Within ML-DFT (r2SCAN), Ge and P on each other's sites in SrGe(PO4)2 [C2/c] (charge: 0) is found to have a formation energy of a pair of neighbouring anti-site defects of 2.36 eV.